Estimates, from a fitted model

# ML-estimated band gap [electron volts]; ML-estimated enthalpy of formation [eV/atom]; ML-estimated polycrystalline shear modulus [GPa]; ML-estimated thermal conductivity κ [W/(m K)]
Cs2SnI5.31Br0.69, 1.26, -1.1, 5.2, 0.361
EuCu2PbSe4, 1.00, -0.8, 20.7, 0.87
Al4SeI2O8, 4.05, -2.4, 27.6, 2.67
TlAlS2, 2.74, -1.0, 16.3, 1.05
CaAg2S2, 2.17, -1.0, 25.9, 1.10
CoH4C6N6, 4.36, 0.16, 9.3, 3.26
Cs2LiYbCl6 (Fm-3m), 4.09, -2.4, 12.1, 0.91
Lu0.3Nd0.7VO4 (I41/amd), 3.58, -3.1, 46.9, 6.6
Ni0.92Nb0.08O (R-3m), 3.40, -1.4, 84, 10.0
CrTeO3, 2.41, -1.7, 62, 3.50
Ti0.95Ru0.05Te2O6, 2.51, -1.8, 31.3, 1.50
Sn0.8Ge0.2Se, 0.90, -0.41, 16.8, 0.83
Ba2SnTe2S2, 1.45, -1.5, 14.6, 0.76
LiAl0.25Cr0.75O2, 3.29, -2.5, 92, 4.58
Zn0.45Be0.55Se (#216), 3.76, -0.9, 39.4, 9.7
La2CrSbSe6, 0.64, -1.4, 28.2, 0.76